Estimates, from a fitted model

For each compound: ML-estimated fundamental gap [electronvolts]; ML-estimated energy of formation [eV/atom]
LiCl0.95I0.05 (space group Fm-3m) 8.43 -2.1
GeNbTe5Tl 0.41 -0.33
yttrium tin selenide (Y2Sn2Se7) 1.08 -1.2
As2Cs2HfS6 2.13 -1.1
TlSbSe1.5Te0.5 0.44 -0.30
CaH7LaMg2 2.80 -0.49
La-Be-Bi compound LaBe2Bi2 0.22 -0.36
barium strontium indium oxide (Ba0.99Sr0.01In2O4) (space group Pnma) 3.21 -2.3